# ML estimates for possibly hypothetical materials (not first-principles results)

When the junction between In$_{0.5}$Ga$_{0.5}$Sb and InAs, strained to GaSb (001) is calculated with ML-HSE06 + SOC (remark: this method failed a lab check), the valence band lineup (first layer measured from the second layer) is 0.74 eV. When trigonal La$_{4}$CN (P-3m1) is calculated with ML-r2SCAN, the electrical resistivity at 300 K is 82 uOhm cm.